Approximate values: calculated results with some random noise added.

For the In0.5Al0.5As/In0.5Ga0.5As(001) heterostructure with an interfacial As atom replaced by N (1.44×10¹⁴ atoms/cm²), the approximate HSE06 hybrid DFT interfacial segregation energy relative to bulk In0.5Al0.5As is -0.02 eV.
Within approximate r²SCAN+rVV10 with HSE06 band edges, the Ec(HgCdTe2) - Ec(CdSe) for tetragonal HgCdTe2(100) [zincblende (110)]/hexagonal CdSe(10-10) comes to about -0.7 eV.
In approximate HSE06 hybrid DFT, the trap level Et − Ev (0/2+) associated with a vacancy–Sn defect pair (V_O–Sn_Hf) in monoclinic HfO2 (P21/c) is about 3.43 eV.
Our approximate HSE06 hybrid DFT estimate of the pair binding energy (neutral pair from neutral constituents, isolated defects minus complex) for a vacancy–O defect pair (V_Si–O_N) in beta-Si3N4 (remark: the host may rearrange around O_N–v_Si(0); O_N–v_Si can rearrange into a lower defect; the host may rearrange around O_N(0); v_Si can rearrange into a lower defect) is 5.69 eV.
In this work, the trap depth Ec − Et (4-/2-) for a vacancy–S defect pair (V_Si–S_O) in α-quartz SiO2 (P3221) (remark: S_O–v_Si(-4) may not be converged) at the approximate HSE06 hybrid DFT level is 0.81 eV.
If you need the energy barrier for three-dimensional migration for migration of the Pt interstitial in diamond-cubic Ge (Fd-3m, net charge 0), approximate HSE06 hybrid DFT gives 0.77 eV.
We report the approximate HSE06 hybrid DFT pair binding energy (In_Hf^{0} + Sc_Hf^{0} -> (In_Hf–Sc_Hf)^{0}, isolated defects minus complex) for a Sc–In defect pair (Sc_Hf–In_Hf) in baddeleyite-type HfO2 as about -0.1 eV.
